ML estimates for possibly hypothetical materials (not first-principles results).

## orthorhombic SnPd<sub>3</sub>Sr<sub>3</sub> (space group Cmcm)
ML-r2SCAN meta-GGA results
ω<sub>p</sub>: 2.8 eV

## tetragonal Th<sub>5</sub>GeSe<sub>4</sub> (space group I4/m)
ML-r2SCAN meta-GGA results
ω<sub>p</sub>: 4.6 eV

## tetragonal Pb<sub>4</sub>PtAu (space group I4/mcm)
ML-r²SCAN, from the Fermi surface results
average unscreened plasma frequency: 4.5 eV

## LaPt8 (space group I4/mmm)
ML-r2SCAN meta-GGA results
ω<sub>p</sub>: 5.0 eV

## rhombohedral Pd<sub>16</sub>AgAl<sub>7</sub>Sc<sub>11</sub>Mg (space group R3m)
ML-r2SCAN meta-GGA results
ω<sub>p</sub>: 3.8 eV

## monoclinic PbTaHf (space group C2/c)
ML-r2SCAN meta-GGA results
ω<sub>p</sub>: 3.1 eV

## monoclinic V<sub>3</sub>WO<sub>9</sub> (space group C2/m)
ML-r2SCAN meta-GGA results
ω<sub>p</sub>: 1.4 eV

## tetragonal BiCu<sub>2</sub>Ti (space group P4/mmm)
ML-r2SCAN meta-GGA results
ω<sub>p</sub>: 4.0 eV

## Zn2SnAg6 (space group C2/m)
ML-r2SCAN meta-GGA results
ω<sub>p</sub>: 6.8 eV

## monoclinic Au<sub>2</sub>PtO<sub>5</sub> (space group P2/m)
ML-r2SCAN meta-GGA results
ω<sub>p</sub>: 1.3 eV

## orthorhombic MnTaTeSe<sub>2</sub> (space group Immm)
ML-r2SCAN meta-GGA results
ω<sub>p</sub>: 1.9 eV

## Ca2CoNiCu4 (space group Amm2)
ML-r2SCAN meta-GGA results
ω<sub>p</sub>: 3.2 eV

## tetragonal Sn<sub>3</sub>ZnIr<sub>4</sub>Ba<sub>2</sub> (space group P-4m2)
ML-r2SCAN meta-GGA results
ω<sub>p</sub>: 3.3 eV

## Nb4Ti2Mg3C3 (space group C2/c)
ML-r2SCAN meta-GGA results
ω<sub>p</sub>: 2.6 eV

## orthorhombic PaGe<sub>2</sub> (space group Cmmm)
ML-r2SCAN meta-GGA results
ω<sub>p</sub>: 3.2 eV

## tetragonal Zn<sub>5</sub>Ag<sub>2</sub>Ir (space group I4/mmm)
ML-r2SCAN meta-GGA results
ω<sub>p</sub>: 6.1 eV

## monoclinic GaSr<sub>2</sub>Cl (space group P2<sub>1</sub>/m)
ML-r²SCAN+rVV10 results
ω<sub>p</sub>: 1.4 eV

## CaInAgAl (space group F-43m)
ML-r2SCAN meta-GGA results
ω<sub>p</sub>: 6.5 eV

## HfMnC2 (space group P63/mmc)
ML-r2SCAN meta-GGA results
ω<sub>p</sub>: 2.5 eV

## cubic Ir<sub>3</sub>La<sub>3</sub>Sb<sub>4</sub> (space group I-43d)
ML-r2SCAN meta-GGA results
ω<sub>p</sub>: 1.9 eV

## monoclinic ordered Sr<sub>0.5</sub>Ca<sub>0.5</sub>GaSi<sub>2</sub> (space group Pm)
ML-r2SCAN meta-GGA results
ω<sub>p</sub>: 3.4 eV

## BaTi6Tc4Bi2 (space group P4/mmm)
ML-r2SCAN meta-GGA results
ω<sub>p</sub>: 2.9 eV

## hexagonal Cu<sub>2</sub>Ni<sub>6</sub>In (space group P-6m2)
ML-r2SCAN meta-GGA results
ω<sub>p</sub>: 4.3 eV

## In4Pd9Pt3S2 (space group Pmmn)
ML-r2SCAN meta-GGA results
ω<sub>p</sub>: 2.9 eV

## monoclinic La<sub>4</sub>SrTe<sub>5</sub> (space group C2/m)
ML-r²SCAN+rVV10 results
ω<sub>p</sub>: 3.4 eV

## monoclinic V<sub>2</sub>La<sub>2</sub>Ge<sub>3</sub> (space group C2/m)
an ML model of the bands' velocities (r²SCAN, with PBEsol's spin-orbit correction) results
plasma energy ħω_p (r2SCAN): 1.6 eV

## orthorhombic RuCaSi<sub>2</sub> (space group Pnma)
ML-r2SCAN meta-GGA results
ω<sub>p</sub>: 2.5 eV

## tetragonal Zn<sub>2</sub>Cu<sub>4</sub>TiMg (space group P4/mmm)
ML-r2SCAN meta-GGA results
ω<sub>p</sub>: 4.7 eV

## Mg5Pt4In (space group P4mm)
ML-r2SCAN meta-GGA results
ω<sub>p</sub>: 5.9 eV

## orthorhombic CrIrSc (space group Imma)
ML-r2SCAN meta-GGA results
ω<sub>p</sub>: 3.0 eV

## orthorhombic Ge<sub>3</sub>IrZn<sub>4</sub> (space group Pmmm)
ML-r2SCAN meta-GGA results
ω<sub>p</sub>: 5.6 eV

## CaPtSn3 (space group I4mm)
ML-r2SCAN meta-GGA results
ω<sub>p</sub>: 4.2 eV